FeGa2O4 (Fd-3m)
functional: ML-r²SCAN
remark: without LO-TO splitting
highest phonon wavenumber at q = 0 (without LO–TO splitting): 684 cm^-1

ZrSe (P-6m2)
functional: ML-r²SCAN
remark: without LO-TO splitting
highest phonon wavenumber at q = 0 (without LO–TO splitting): 234 cm^-1

GdFeO3 (P-1)
functional: ML-HSE
remark: without LO-TO splitting
highest phonon wavenumber at q = 0 (without LO–TO splitting): 699 cm^-1

BaZrNb2O8 (P-3m1)
functional: ML-r²SCAN
remark: without LO-TO splitting
highest phonon wavenumber at q = 0 (without LO–TO splitting): 934 cm^-1

CoHg2Ge6TeBr13 (P-1)
functional: ML-r²SCAN+rVV10
remark: without LO-TO splitting
highest phonon wavenumber at q = 0 (without LO–TO splitting): 261 cm^-1

BaV(PO4)2 (C2/m)
functional: ML-r²SCAN+U
remark: without LO-TO splitting
highest phonon wavenumber at q = 0 (without LO–TO splitting): 1182 cm^-1

SrLaCuSeS2 (Cmcm)
functional: ML-r²SCAN+rVV10
remark: without LO-TO splitting
highest phonon wavenumber at q = 0 (without LO–TO splitting): 269 cm^-1

CrRuF6 (R-3)
functional: ML-PBEsol+U
remark: without LO-TO splitting
highest phonon wavenumber at q = 0 (without LO–TO splitting): 601 cm^-1

Ba2PuHf3S4O22 (P3m1)
functional: ML-r²SCAN
remark: without LO-TO splitting
highest phonon wavenumber at q = 0 (without LO–TO splitting): 1198 cm^-1

Ba3ZnB5O10(PO4) (Pmn2_1)
functional: ML-r²SCAN
remark: without LO-TO splitting
highest phonon wavenumber at q = 0 (without LO–TO splitting): 1462 cm^-1

Ba2ZrGeO6 (Fm-3m)
functional: ML-r²SCAN
remark: without LO-TO splitting
highest phonon wavenumber at q = 0 (without LO–TO splitting): 747 cm^-1

Mg2In3GaTe2S6 (P-3m1)
functional: ML-r²SCAN+rVV10
remark: without LO-TO splitting
highest phonon wavenumber at q = 0 (without LO–TO splitting): 406 cm^-1